1. Be6La3Na2KB5O21 (P-1): ML-DFT (r2SCAN) birefringence magnitude 0.316
2. MoHfPaO6 (P-31c): ML-r2SCAN+U largest local moment 1.85 μ_B
3. monoclinic TaS3(10-1) on top of 4H-CdBr2(0001) [4H polytype]: ML-r2SCAN+rVV10 shortest interatomic distance across the interface 3.49 angstrom
4. Al2Ga6Fe5Ge8Rh (I4/m): ML-DFT (r2SCAN) Debye temperature 396 K